Machine-learning estimates for possibly hypothetical materials (not first-principles results).

## Al2WN4 (R-3, rhombohedral)
ML-r2SCAN results
formation energy: -1.1 eV per atom

## Hf5IrIn2 (Pbam, orthorhombic)
ML-r2SCAN results
plasma frequency: 2.7 eV

## Ge33Te67 glass
ML-r2SCAN results
remark: a learned potential made the glass
static dielectric constant: 29

## PbY2S4 (I-42d, tetragonal), neutral sulfur vacancy, S-rich regime
ML-r2SCAN+rVV10 results
formation energy: 3.6 eV

## RaSi2S5 (I-42d, tetragonal), T/K = 300
ML-r2SCAN+rVV10 results
isotopically pure lattice thermal conductivity: 1.3 W/(m K)

## Sc2V3Ge4 (P6/mmm, hexagonal)
ML-r2SCAN results
formation energy: -0.6 eV per atom

## CaSn3–Si (100) interface, with Ba segregation
ML-r2SCAN results
interface energy: 0.3 J/m²

## ZrPt(110) (Pm-3m, cubic)
ML-r2SCAN results
work function: 3.7 eV